Surrogate-model predictions

{"formula": "HfSiO4", "sg": "I41/amd", "case": "Be on Hf's site next to In on Hf's site", "xc": "estimated DFT-HSE06", "binding energy (positive if they attract) (Be_Hf(+1) + In_Hf(0) → Be_Hf–In_Hf(+1)) [eV]": 0.85}